Properties predicted by machine learning (not calculations):

Calculations on amorphous Ge37Si15S24Se24 with ML-r²SCAN+rVV10 (remark: a learned potential made the glass) yield a density of 3.70 g cm⁻³.